Estimates, from a fitted model

For each compound: ML-estimated direct bandgap [electronvolts]; ML-estimated shear modulus [GPa]; ML-estimated Young's modulus [GPa]; ML-estimated band gap [electron volts]
Bi2Te1.98Se1.02 0.24, 19, 47.8, 0.25
Pm-3m Ba0.05Sr0.95TiO3 3.68, 110, 273, 3.23
Al2Br8Pd 2.65, 4.9, 12.9, 2.44
Li12O13Pb2Rh2 1.69, 48, 120, 1.48
CuPdSbSe3 0.75, 18, 49.2, 0.70
NaY0.5Gd0.5S2 3.67, 31, 74, 3.74
Ag3SbS4 1.61, 12, 31.9, 1.47
CdCuHoSe3 2.00, 22, 59, 1.79
C2/m La0.33Bi1.67S3 1.33, 24, 58, 0.89
Fe2.4225Ni0.4275O4 2.22, 72, 197, 1.98
N2PdRb2 1.87, 14, 37.9, 1.26
C2/m Br2Cd3S2 3.32, 14, 37.3, 2.77
Mg3NP 2.17, 78, 182, 1.61
Al2.7Ga0.3Si4 1.28, 46, 114, 0.92
P3Si3Sr 1.61, 35, 85, 1.44
K2PdS2 2.65, 19, 48.7, 1.72